- PtCoO₂/AlGaSb₂(001): ML-r2SCAN with HSE06 band edges (remark: this method failed a lab check) electron barrier height 0.60 eV
- CoAl(110) on GaPO4(01−12) (berlinite structure): ML-r2SCAN+rVV10 with HSE06 band edges electron barrier height 2.44 eV
- In₀.₂₅Ga₀.₇₅As₀.₆₈₇₅Sb₀.₃₁₂₅–In₀.₆₈₇₅Al₀.₃₁₂₅As heterointerface, (001) orientation, at the in-plane lattice constant of InP: ML-HSE06 with spin–orbit coupling (remark: this method failed a lab check) valence band discontinuity ΔE_v (positive if higher in In₀.₂₅Ga₀.₇₅As₀.₆₈₇₅Sb₀.₃₁₂₅) 0.44 eV
- Y dissolved in Ir at 600 K: ML-r²SCAN Gibbs free energy of grain boundary segregation -1.48 eV
- Ba₂₀Sr₇Ca₄Au(120) surface (space group Pmc2₁, #26): an ML model of the study of adsorption in HSE06+D4 (starting from r2SCAN's structures) E_ads(F) from HSE06+D4 -3.15 eV
- BaCuScTe₃(130) surface (space group Cmcm, #63), from the bulk band edges: ML-r²SCAN ionization potential (IP) 3.88 eV
- Cs₅LaCo₁₀CuSb₂N₁₀ (space group I4/mmm, #139): ML-r²SCAN ΔH_f -0.24 eV per atom
- C2221 Y3TaO7(110) on P21/m HfS3(001), fit 2: ML-r2SCAN+rVV10 (remark: this method failed a lab check) work of interfacial separation 0.43 J/m^2
- Pmn21 Te2SO7(010) on R-3c GaBO3(10-11): ML-r2SCAN+rVV10 (remark: this method failed a lab check) work of interfacial separation 0.30 J/m^2
- TiSn2PtO8 (space group P-1): ML-r²SCAN (remark: without LO-TO splitting) highest Γ-point phonon frequency 773 cm^-1
- glassy Se₆₃Ge₂₁Te₁₆: ML-r2SCAN+rVV10 (remark: a learned potential made the glass) density ρ 4.45 g/cm3
- film of Hf₀.₇Sn₀.₃O₂ on SiGe: ML-r2SCAN with hybrid band edges (remark: a learned potential made the glass; this method failed a lab check) conduction band offset (CBO, barrier for electrons) 0.93 eV
- ML TiS₃ supported on Al(111): ML-r2SCAN+rVV10 rigid work of separation 1.41 J/m^2
- glassy Ge₄₁Te₄₁Si₁₈: ML-r2SCAN with HSE06's shift (remark: a learned potential made the glass; this method failed a lab check) predicted Tauc gap 0.57 eV
- Nd₁₀VNi₃O₂₄ (space group Pmma, #51): ML-r²SCAN modulus of rigidity 69 GPa
- Ba₃ZrTi₃N₂O₈ (space group P2₁, #4): ML-HSE06 with spin-orbit coupling where it matters, over all directions electron band mass 0.87 m_e
- Y₆Al₂SiS₁₄(10-10) surface (space group P3, #143), from the bulk band edges: ML-HSE ionization potential (IP) 6.31 eV
- C11H14BrNO3S (space group P-1): ML-r2SCAN+rVV10 predicted bandgap 3.83 eV
- Ni3As10Pd2 (space group Cm): ML-r²SCAN (remark: without LO-TO splitting) highest Γ-point phonon frequency 292 cm^-1
- Hf₃Zr₂VRh₁₆ (space group P6₃/m, #176): ML-r²SCAN ω_p 4.14 eV
- Zr₄Fe₄Si₇ (space group I4/mmm, #139), neutral vacant zirconium site, zirconium-rich environment: ML-r²SCAN ΔE_f 3.89 eV
- RuB₂/Ga₂AsP(001): ML-r2SCAN with HSE06 band edges (remark: this method failed a lab check) electron barrier height 1.06 eV
- NiTiGeO5 (space group Cc), (010) surface: ML-r2SCAN+U surface energy γ 1.31 J/m^2
- CrSbO3 (space group Pnma): ML-r2SCAN+U modulus of rigidity 90 GPa
- PrAuW₂ (space group P-4n2, #118), neutral vacant gold site, gold-rich environment: ML-r2SCAN+rVV10 ΔE_f 2.30 eV
- Hf10Zr10Bi11Mo (space group Imma): ML-r²SCAN ω_p 2.33 eV
- Ta(110)/BeAl₂O₄(100) interface: ML-r2SCAN+rVV10 with HSE06 band edges electron barrier height 4.34 eV
- glassy Si₀.₄₉Al₀.₂₃Y₀.₂₂Ti₀.₀₆O₁.₃₁N₀.₃₁: an ML model of a learned potential density ρ 3.31 g/cm3
- melt-quenched amorphous Fe₅₆K₃₁Zr₁₃: ML-r²SCAN (remark: a learned potential made the glass) density ρ 4.29 g/cm3
- HfO₂ with a crystalline W₃Ir overlayer, interfacial oxygen 4.5 nm⁻²: ML-r²SCAN (remark: a learned potential made the glass; this method failed a lab check) eWF 4.54 eV
- largely disordered CaTi on amorphous Al2O3: ML-r²SCAN (remark: a learned potential made the glass; this method failed a lab check) eWF 3.20 eV
- Sc₂Ti₂O₇ (space group Fd-3m, #227), hydrogen interstitial: an ML model of the study of a defect (r2SCAN, against HSE06's band edges) (remark: further charges may be stable) ΔH_f of the defect at E_F = E_VBM + E_g/2 in its most favorable growth limit 0.48 eV